Properties predicted by machine learning for known or invented materials (not simulated directly)

With ML-r2SCAN meta-GGA, we obtain for a-SiTiAlON (18.1 at.% Si, 13.1 at.% Ti, 7.3 at.% Al, 37.5 at.% O and 24 at.% N) (remark: a learned potential made the glass) a formation energy of -2.20 eV per atom.
Calculations on amorphous silicon aluminum yttrium oxide (Si0.44Al0.43Y0.13O1.72) with ML-r2SCAN meta-GGA (remark: a learned potential made the glass) yield a formation energy of -3.12 eV per atom.